| crystal | symmetry | method | shear modulus μ [GPa] |
|---|---|---|---|
| Ti₄Fe₄₆C₁₃ | R3̄ | ML-DFT (r2SCAN) | 90 |
| Cs2YTi2Al2F19 | R-3c | ML-DFT (r2SCAN) | 19 |
| K₆Al₈Tl₄Sn₃Te₂₄ | Fddd | ML-DFT (r2SCAN) | 9 |
| ScVCo₂Sb₂ | Pmn2₁ | ML-DFT (r2SCAN) | 77 |
| Zr₂Ni₃Ge | P6₃/mmc | ML-DFT (r2SCAN) | 82 |
| Ag₃SbS₄ | Pmn2₁ | ML-r²SCAN+rVV10 | 11 |
| YScSi4 | P4/mmm | ML-DFT (LDA) | 49 |
| ZrNb₄Al₂C₃ | R3̄m | ML-DFT (r2SCAN) | 127 |
| Y20Zn5Te6P5S4 | P2/m | ML-r²SCAN+rVV10 | 46 |
| Sc₂ZrN₃ | P2/m | ML-DFT (r2SCAN) | 176 |
| Be2TeS4 | Fdd2 | ML-DFT (r2SCAN) | 26 |
| Zr2Ta4In | Cmmm | ML-r²SCAN+rVV10 | 46 |
| Bi2GaAsTe6 | R3 | ML-r²SCAN+rVV10 | 14 |
| Zn4Fe11MoO23 | C2/m | ML-DFT (r2SCAN) | 65 |
| Pt2AuZn3 | P4/mmm | ML-DFT (r2SCAN) | 49 |
| RbLiCrO₄ | P6₃ | ML-DFT-PBEsol | 13 |